Compound & Space group & Case & Theory & Solution enthalpy referenced to the pure solute element [eV] \\
\hline
lanthanum metal (La) & P6_3/mmc & Al as a dilute alloying solute & ML-DFT-r2SCAN & -0.65 \\
face-centered cubic palladium & - & Mn as a dilute alloying solute & ML-DFT-r2SCAN & -1.64 \\
elemental antimony (Sb) & R-3m & Ca as a dilute alloying solute & ML-r2SCAN+rVV10 & -1.09 \\
titanium (Ti) & P6_3/mmc & Ni as a dilute alloying solute & ML-DFT-r2SCAN & 0.26 \\
tellurium (Te) & R-3m & Se as a dilute alloying solute & ML-r2SCAN+rVV10 & -0.09 \\
bcc elemental chromium & - & Te as a dilute alloying solute & ML-DFT-r2SCAN & 2.24 \\